Properties predicted by machine learning for real and hypothetical materials (not first-principles results).

When P4/nmm PbClF(001) on Pm-3m Ca3BiN(110), fit 3 is calculated with ML-r²SCAN+rVV10 (remark: this method failed a lab check), the work per unit area to separate the interface into two free surfaces is 0.55 J m⁻². When Nb₅B₆(010) (Cmmm)/zirconia(110) (Pca2₁) is calculated with ML-r²SCAN+rVV10 with HSE06 band edges (remark: this method failed a lab check), the Schottky barrier height for electrons is 1.44 eV. When a-Al₂₅.₆Y₁₁.₉Hf₈.₂O₁₇.₄N₃₆.₉ is calculated with ML-DFT (r2SCAN) (remark: a learned potential made the glass), the static relative permittivity is 15.8. When W₂OsGa (space group No. 129) is calculated with ML-DFT (r2SCAN), the compression modulus is 275 GPa.